Source of all values: a machine-learned model estimating the named method's output, not calculations or measurements. Some random noise has been added.

Result for a pair of adjacent defects in In2O3 (Ia-3) comprising one Se atom in place of a host O atom and Ag at an interstitial site, surrogate HSE06 level, neutral binding energy (referenced to the two isolated neutral defects, positive if pairing is favoured): 0.0 eV.
The binding energy obtained with surrogate HSE06 for a pair of adjacent defects in SiGe comprising an interstitial Nb atom and Ta occupying one Si site (remark: all defects neutral) is 1.5 eV.
Using surrogate HSE06, we find that the defect-pair binding energy for an interstitial F atom directly beside an interstitial Ti atom in GaAs (remark: all defects neutral) is 1.74 eV.
Modelling AlN(10-10) (wurtzite structure) coated with Co(0001), with C impurities at 6.5e14 cm⁻² at the boundary (remark: not checked against measurements) with surrogate r2SCAN, one finds that the relaxed work of separation (impurity left on the energetically preferred surface) is about 3.00 J/m2.
Note on an interstitial Na atom at the junction of Pt3Si (cementite type) and SiGe(001) (remark: an idealized interface): interface segregation energy (referenced to the dopant inside the semiconductor, negative if the best interface site attracts it) with surrogate r2SCAN is -0.62 eV.
The pair binding energy (neutral charge states, negative if unbound) obtained with surrogate HSE06 for bixbyite Y2O3 with H occupying one O site sitting right next to an extra Pt atom between lattice sites is 4.5 eV.
[surrogate r2SCAN] The interfacial segregation energy (energy at the preferred interface site, taking the semiconductor interior as zero) for a single Cr interstitial sitting between the ScGa2 film and the Si(001) surface (remark: an idealized interface) is -2.07 eV.
